Machine-learning estimates for materials that may not exist (not calculations):

With ML-r2SCAN meta-GGA, we obtain for Th2ZrNbSb2 in No. 115 a bulk modulus B0 of 103 GPa. Calculations on Cd(OH)Cl in No. 62 with ML-r2SCAN meta-GGA yield a bulk modulus B0 of 37 GPa.